Surrogate-model predictions

With ML-r2SCAN+rVV10, we obtain for Na (110) (Im-3m) on top of BaO2 (001) (I4/mmm) (remark: this method failed a lab check: work of separation) an ideal work of separation (W_sep) of 0.54 J/m².

With ML-r2SCAN+rVV10, we obtain for NbAs (001) (I41md) on top of YB4 (001) (P4/mbm) an ideal work of separation (W_sep) of 3.96 J/m².

Calculations on GaS (0001) (P63/mmc) on top of K2Pt (111) (Fm-3m) with ML-r2SCAN+rVV10 yield an ideal work of separation (W_sep) of 0.29 J/m².

With ML-r2SCAN+rVV10, we obtain for P21/c MoO2(100) on I4/mmm Sr4P2O(101) (remark: this method failed a lab check: work of separation) an ideal work of separation (W_sep) of 1.45 J/m².

With ML-r2SCAN+rVV10, we obtain for PdAs2 (110) (Pa-3) on top of Cu2O (110) (Pn-3m) (remark: this method failed a lab check: work of separation) an ideal work of separation (W_sep) of 1.56 J/m².

With ML-r2SCAN+rVV10, we obtain for V3B4 (001) (Immm) on top of SiSe2 (010) (Ibam) (remark: this method failed a lab check: work of separation) an ideal work of separation (W_sep) of 2.5 J/m².

Calculations on P63/mmc PtSn(10-10) on I41/a BaMoO4(001) with ML-r2SCAN+rVV10 (remark: this method failed a lab check: work of separation) yield an ideal work of separation (W_sep) of 0.48 J/m².

With ML-r2SCAN+rVV10, we obtain for TaSi2 (0001) (P6422) on top of BiF3 (101) (Pnma) (remark: this method failed a lab check: work of separation) an ideal work of separation (W_sep) of 1.26 J/m².

Calculations on Ti3O (10-10) (P-31c) on top of Pt2B (0001) (P63/mmc) with ML-r2SCAN+rVV10 yield an ideal work of separation (W_sep) of 4.3 J/m².

Calculations on LiGa (110) (Fd-3m) on top of GeS (100) (Pnma) with ML-r2SCAN+rVV10 (remark: this method failed a lab check: work of separation) yield an ideal work of separation (W_sep) of 0.55 J/m².

With ML-r2SCAN+rVV10, we obtain for P63/mmc Ru(0001) on I4/mcm Mo2B(101) an ideal work of separation (W_sep) of 5.35 J/m².

Calculations on Nb (111) (Im-3m) on top of GaAs (110) (F-43m) with ML-r2SCAN+rVV10 (remark: this method failed a lab check: work of separation) yield an ideal work of separation (W_sep) of 3.09 J/m².

Calculations on Ga(010) on ZnF2(110) (rutile structure) with ML-r2SCAN+rVV10 (remark: this method failed a lab check: a work of adhesion's change between two substrates) yield a separation work of 0.64 J/m².

With ML-r2SCAN+rVV10, we obtain for Ta6S (001) (C2/c) on top of TiGe2 (010) (Fddd) an ideal work of separation (W_sep) of 3.99 J/m².

With ML-r2SCAN+rVV10, we obtain for WC (10-10) (P-6m2) on top of NbFeSb (100) (F-43m) (remark: this method failed a lab check: work of separation) an ideal work of separation (W_sep) of 3.88 J/m².

Calculations on CsPbBr3 (100) (Pm-3m) on top of CuBr (110) (F-43m) with ML-r2SCAN+rVV10 yield an ideal work of separation (W_sep) of 0.31 J/m².

With ML-r2SCAN+rVV10, we obtain for V3Sb (110) (Pm-3n) on top of Na2O (110) (Fm-3m) (remark: this method failed a lab check: work of separation) an ideal work of separation (W_sep) of 2.47 J/m².

With ML-r2SCAN+rVV10, we obtain for P-31c Ti3O(0001) on R-3m B6O(0001) (remark: this method failed a lab check: work of separation) an ideal work of separation (W_sep) of 4.77 J/m².

Calculations on P63/mcm Sc5Ge3(10-10) on P213 ZrOS(110) with ML-r2SCAN+rVV10 (remark: this method failed a lab check: work of separation) yield an ideal work of separation (W_sep) of 2.31 J/m².

With ML-r2SCAN+rVV10, we obtain for Ta5Si3 (101) (I4/mcm) on top of K3P (10-10) (P63/mmc) (remark: this method failed a lab check: work of separation) an ideal work of separation (W_sep) of 1.33 J/m².

With ML-r2SCAN+rVV10, we obtain for VTc (111) (Pm-3m) on top of VNi3 (112) (I4/mmm) an ideal work of separation (W_sep) of 4.49 J/m².

Calculations on LuNiSb (100) (F-43m) on top of YCuS2 (100) (Pnma) with ML-r2SCAN+rVV10 yield an ideal work of separation (W_sep) of 1.23 J/m².

With ML-r2SCAN+rVV10, we obtain for Co (0001) in contact with YB-terminated YB2 (11−21) (aluminium diboride structure) (remark: this method has passed no lab check, and failed one on pairs that react) a separation work of 3.87 J/m².

With ML-r2SCAN+rVV10, we obtain for BeSe (110) (F-43m) on top of CdTe (110) (F-43m) an ideal work of separation (W_sep) of 0.23 J/m².